ML-r²SCAN gives the Ga–Ni antisite pair in MnGaCuNi4Rh (P1) (charge: 0) an energy to exchange two nearby atoms of 0.26 eV.
ML-r2SCAN+rVV10 gives K24Mg7Ta8ZnO40 (P-1) a predicted band gap of 3.77 eV.